- MgN$_{3}$O$_{9}$ [Cc, No. 9]: ML-r2SCAN shifted to the HSE06 gap double refraction at long wavelengths 0.75
- Ca$_{4}$K$_{2}$IClO$_{12}$ [P1, No. 1]: ML-r2SCAN shifted to the HSE06 gap double refraction at long wavelengths 0.0170
- Ga$_{2}$Ge$_{5}$Te$_{3}$S$_{2}$ [P$\bar{4}$m2, No. 115]: ML-r2SCAN+rVV10 shifted to the HSE06 gap double refraction at long wavelengths 0.269
- AlCs$_{3}$S$_{3}$ [P2$_{1}$/c, No. 14]: ML-r2SCAN+rVV10 shifted to the HSE06 gap double refraction at long wavelengths 0.033
- KNaZrSe3 [P21/c]: ML-r2SCAN+rVV10 shifted to the HSE06 gap double refraction at long wavelengths 0.247
- AgTlPaNaSe$_{4}$ [P2/m, No. 10]: ML-r2SCAN+rVV10 shifted to the HSE06 gap double refraction at long wavelengths 0.34
- Zn$_{5}$Gd$_{2}$BPO$_{12}$ [P$\bar{6}$, No. 174]: ML-r2SCAN shifted to the HSE06 gap double refraction at long wavelengths 0.0161
- CaRb$_{2}$I$_{2}$Br$_{2}$ [P3, No. 143]: ML-r2SCAN+rVV10 shifted to the HSE06 gap double refraction at long wavelengths 0.0181
- RuBiK$_{21}$S$_{7}$F$_{14}$ [P4/mbm, No. 127]: ML-r2SCAN+rVV10 shifted to the HSE06 gap double refraction at long wavelengths 0.060
- Al$_{2}$SrF$_{8}$ [C2/m, No. 12]: ML-r2SCAN shifted to the HSE06 gap double refraction at long wavelengths 0.0122
- VAg$_{2}$CsSeS$_{3}$ [P1, No. 1]: ML-r2SCAN+rVV10 shifted to the HSE06 gap double refraction at long wavelengths 0.125
- W$_{2}$CuSrO$_{8}$ [P$\bar{1}$, No. 2]: ML-r2SCAN shifted to the HSE06 gap double refraction at long wavelengths 0.174
- C$_{4}$H$_{3}$Cl$_{2}$NS [P2$_{1}$/c, No. 14]: ML-r2SCAN+rVV10 shifted to the HSE06 gap double refraction at long wavelengths 0.32
- FeC$_{2}$S$_{6}$ [P2$_{1}$/c, No. 14]: ML-r2SCAN+U shifted to the HSE06 gap double refraction at long wavelengths 1.10
- PaFeLa$_{2}$O$_{7}$ [Imma, No. 74]: ML-r2SCAN+U shifted to the HSE06 gap double refraction at long wavelengths 0.041
- SnCaLi$_{2}$S$_{4}$ [I$\bar{4}$2m, No. 121]: ML-r2SCAN shifted to the HSE06 gap double refraction at long wavelengths 0.034
- W$_{2}$Ba$_{3}$O$_{9}$ [R$\bar{3}$c, No. 167]: ML-r2SCAN shifted to the HSE06 gap double refraction at long wavelengths 0.088
- C$_{13}$H$_{11}$Br$_{2}$NO$_{2}$S [P$\bar{1}$, No. 2]: ML-r2SCAN+rVV10 shifted to the HSE06 gap double refraction at long wavelengths 0.28
- NaCuMn2F8 [Cmmm]: ML-r2SCAN shifted to the HSE06 gap double refraction at long wavelengths 0.30
- GaAlS$_{3}$ [P6$_{1}$, No. 169]: ML-r2SCAN shifted to the HSE06 gap double refraction at long wavelengths 0.0220
- B$_{2}$H$_{2}$Cl$_{2}$Cu$_{2}$N$_{3}$ [P$\bar{1}$, No. 2]: ML-r2SCAN+rVV10 shifted to the HSE06 gap double refraction at long wavelengths 0.206
- CaSr$_{7}$Sb$_{8}$ [P1, No. 1]: ML-r2SCAN+rVV10 shifted to the HSE06 gap double refraction at long wavelengths 0.76
- ZrCuCa$_{2}$O$_{6}$ [P2$_{1}$/c, No. 14]: ML-r2SCAN+U shifted to the HSE06 gap double refraction at long wavelengths 0.169
- MnLiNa$_{2}$Br$_{6}$ [C2/m, No. 12]: ML-r2SCAN+U+rVV10 shifted to the HSE06 gap double refraction at long wavelengths 0.32
- Pt$_{3}$NiRb$_{8}$O$_{8}$ [P1, No. 1]: ML-r2SCAN shifted to the HSE06 gap double refraction at long wavelengths 0.260
- Cu$_{3}$Sc$_{2}$Li$_{2}$Cs$_{3}$Br$_{17}$ [P$\bar{1}$, No. 2]: ML-r2SCAN+rVV10 shifted to the HSE06 gap double refraction at long wavelengths 0.184
- Rb3LaF6 [C2/m]: ML-r2SCAN shifted to the HSE06 gap double refraction at long wavelengths 0.0040
- CsLiCeSe3 [P21/m]: ML-r2SCAN+rVV10 shifted to the HSE06 gap double refraction at long wavelengths 0.254
- C$_{22}$H$_{32}$NiO$_{4}$P$_{2}$U$_{4}$ [P$\bar{1}$, No. 2]: ML-r2SCAN+rVV10 shifted to the HSE06 gap double refraction at long wavelengths 0.141
- PdRbO$_{4}$ [I4$_{1}$/a, No. 88]: ML-r2SCAN shifted to the HSE06 gap double refraction at long wavelengths 0.249
- Na2LaBe2Hg2BiTe8 [P-1]: ML-r2SCAN+rVV10 shifted to the HSE06 gap double refraction at long wavelengths 0.27
- Cd$_{2}$Cs$_{2}$Se$_{2}$O [C2/m, No. 12]: ML-r2SCAN+rVV10 shifted to the HSE06 gap double refraction at long wavelengths 0.139